Estimated by a model fitted to DFT

1. Sb2Te(0001)/Os(0001) interface: ML-predicted r2SCAN+rVV10 ideal work of separation 2.02 J m-2
2. NbB(010)/PrH2(111) interface: ML-predicted r2SCAN+rVV10 ideal work of separation 2.63 J m-2
3. I41md NbAs(001) on Fm-3m Th(111): ML-predicted r2SCAN+rVV10 ideal work of separation 3.48 J m-2
4. P63/mmc Hf(10-10) on R-3m KLuS2(0001): ML-predicted r2SCAN+rVV10 (remark: this method failed a lab check: work of separation) ideal work of separation 0.28 J m-2